Surrogate-model predictions

estimated HSE06 hybrid DFT gives a Sn_{C}-As_{C} pair in 4H-CSi an E_bind for (As_{C}-Sn_{C})^+ from As_{C}^+ + Sn_{C}^0 (energy released on pairing) of -0.35 eV.

ML-estimated HSE06 hybrid DFT gives a Cu_{i}-Al_{Hf} pair in monoclinic HfO2 in P2_1/c (remark: shallow levels aren't counted) a charge-state transition level (2+/+) referenced to the VBM of 0.81 eV.